| Formula | Symmetry | Theory | Interband ε2 (3 eV) |
|---|---|---|---|
| Sr3Ag2Ge4 | C2/m, no. 12 | ML-r²SCAN | 11.6 |
| PrTi2Rh20 | Fd-3m, no. 227 | ML-r²SCAN | 18.6 |
| Mg6AlGaN2 | C2/m | ML-r2SCAN+rVV10 | 11.7 |
| CaRh4P2 | P42/mnm, no. 136 | ML-r²SCAN | 11.5 |
| Pd2Rh2Sn | P4/mbm, no. 127 | ML-r²SCAN | 12.6 |
| LaSnBi2 | P6/mmm, no. 191 | ML-r2SCAN+rVV10 | 14.0 |
| LaRhAl3 | P4/nmm | ML-r²SCAN | 12.0 |
| CsCuScTe3 | P21/m, no. 11 | ML-r2SCAN+rVV10 | 5.33 |
| La3Ag4Sn4 | Immm, no. 71 | ML-r²SCAN | 15.8 |
| Ti8Fe3Co10Ir | P63/mmc | ML-r²SCAN | 21.7 |
| La4B3 | R-3m, no. 166 | ML-r²SCAN | 11.2 |
| Sr4P | Pm-3m, no. 221 | ML-r2SCAN+rVV10 | 5.42 |
| YIr4Sn6 | I-42m, no. 121 | ML-r²SCAN | 18.2 |
| Mn5Pt | Cmc21, no. 36 | ML-r²SCAN | 16.3 |
| IrInGa | R-3m, no. 166 | ML-r²SCAN | 11.4 |
| ZnZr4N3 | P63/mmc, no. 194 | ML-r²SCAN | 8.3 |
| ThNb2Si2 | I4/mmm | ML-r²SCAN | 17.7 |
| Ba2Rh3Pb | R-3m, no. 166 | ML-r²SCAN | 10.9 |
| Zr12Mn5S3N8 | P-6m2, no. 187 | ML-r²SCAN | 12.2 |
| Zr6Mg7Ga16 | Fm-3m, no. 225 | ML-r²SCAN | 20.2 |
| BaNiCuSi | P-6m2 | ML-r²SCAN | 6.05 |
| CeRh | P63/mmc | ML-r²SCAN | 21.8 |
| MgW4Sn5 | P4/mmm | ML-r²SCAN | 19.7 |
| MgRuRhGe | F-43m, no. 216 | ML-r²SCAN | 11.2 |
| La2YZrAs4 | P2/m | ML-r2SCAN+rVV10 | 10.2 |
| Zr5MgSn3 | P63/mcm | ML-r²SCAN | 13.5 |
| W3PdB3 | Cmcm, no. 63 | ML-r²SCAN | 17.1 |
| Ti4CuTa | P4/mmm, no. 123 | ML-r²SCAN | 14.0 |
| La3Bi2As | Immm, no. 71 | ML-r2SCAN+rVV10 | 11.4 |
| Sr4Ga13 | C2/m, no. 12 | ML-r²SCAN | 16.7 |
| Y4Bi3P | Cmmm, no. 65 | ML-r2SCAN+rVV10 | 12.1 |
| Sn3Sc | Pmma, no. 51 | ML-r²SCAN | 15.7 |